Predictions of a model fitted to DFT for possibly hypothetical materials

ML-r2SCAN gives FeSc7F12 (space group R-3) a hole mass of 5.7 m_e.

ML-r2SCAN gives amorphous Si60Sr40 oxynitride with 17% N (remark: a learned potential made the glass) a formation energy of -2.77 eV/atom.

ML-r²SCAN+U and HSE06 gives LiNaMnSi4O10 (space group P-1, #2) a static permittivity of 6.24.

ML-HSE06 gives interstitial Te in Mg2TeS (space group R3m) (remark: further charges may be stable) a transition level above valence band (+1/0) of 0.42 eV.

ML-r²SCAN+U gives chiolite-type Na5Fe3F14 (space group P4/mnc, #128) (at T = 300 K) an isotopically pure lattice thermal conductivity of 1.00 W/(m K).

ML-r²SCAN+rVV10 with HSE06 band edges gives monolayer α-In2Se3 (octahedral In down) on Sb(0001) (remark: this method failed a lab check) an electron barrier of -0.39 eV.

ML-HSEsol gives CaBiZnVO6 (space group Ama2) an estimated band gap of 4.27 eV.

ML-HSE06+SOC predicts that the interface of GaAs1−xSbx (x = 0.125) with Ge on In0.8125Al0.1875As(001) (remark: this method failed a lab check) has an electron barrier from the first layer into the second of -0.06 eV.

ML-r²SCAN on a learned potential's paths predicts that C diffusion via vacancies in ZrTaC2 (space group R-3m, #166) (path: the easiest) has a migration barrier of 4.04 eV.

ML-r2SCAN predicts that AlTaO4 (space group Pnc2) has an electronic permittivity of 4.33.

ML-r²SCAN+rVV10 gives a-(In2O3)0.515(HfO2)0.485 (remark: a learned potential made the glass) a Young's modulus of 117 GPa.

ML-r²SCAN+rVV10 predicts that Tl(0001) deposited on CoSi(001) (FeSi structure) (remark: this method failed a lab check) has a work of separation of 1.51 J/m².

ML-r²SCAN+rVV10 predicts that a-(Nb2O5)0.449(SiO2)0.406(TiO2)0.145 (remark: a learned potential made the glass) has a Young's modulus of 65 GPa.

ML-r2SCAN gives Au5CdAl (space group Cmcm, #63) an energy of formation of -0.21 eV per atom.

ML-r²SCAN+rVV10 gives Sb2TeSe2(0001) on a CuInSe2(101) substrate (remark: this method failed a lab check) a work of separation of 0.26 J/m².

ML-r2SCAN gives PrMn4Al8 (space group I4/mmm, #139) a shear modulus of 79 GPa.